Machine-learning estimates, not calculations

F-43m BP(111)B on P63mc AlN(11-20) by ML-estimated r²SCAN+rVV10 → work of separation W_sep 1.49 J/m²
film of Sb(0001) on orthorhombic perovskite-structured LaScO3(100) by ML-estimated r²SCAN+rVV10 (remark: this method failed a lab check: a work of adhesion's change between two substrates) → work of separation W_sep 0.44 J/m²